Within ML-r²SCAN, an AuCa gate on a-SiO<sub>2</sub> (remark: a learned potential made the glass) is found to have a unrelaxed work of separation of 1.88 J/m².
Within ML-r²SCAN, a MgY gate on a-HfSiO<sub>4</sub>, with 7 O/nm² at the interface (remark: a learned potential made the glass) is found to have a unrelaxed work of separation of 2.45 J/m².
Within ML-r²SCAN, an Al<sub>3</sub>Ca gate on a-ZrO<sub>2</sub> (remark: a learned potential made the glass) is found to have a unrelaxed work of separation of 2.08 J/m².
an InZn gate on a-Al<sub>2</sub>O<sub>3</sub> was studied in ML-r²SCAN (remark: a learned potential made the glass), where its unrelaxed work of separation equals 0.53 J/m².
an Al<sub>3</sub>Ir gate on a-Al<sub>2</sub>O<sub>3</sub> was studied in ML-r²SCAN (remark: a learned potential made the glass), where its unrelaxed work of separation equals 1.78 J/m².
Within ML-r²SCAN, a Cd<sub>3</sub>W gate on a-Al<sub>2</sub>O<sub>3</sub> (remark: a learned potential made the glass) is found to have a unrelaxed work of separation of 0.62 J/m².
a crystalline W<sub>3</sub>Sc gate on a-HfO<sub>2</sub>, with 4.5 O/nm² at the interface was studied in ML-r²SCAN (remark: a learned potential made the glass), where its unrelaxed work of separation equals 3.72 J/m².
Within ML-r²SCAN, an IrCo gate on a-SiO<sub>2</sub> (remark: a learned potential made the glass) is found to have a unrelaxed work of separation of 0.78 J/m².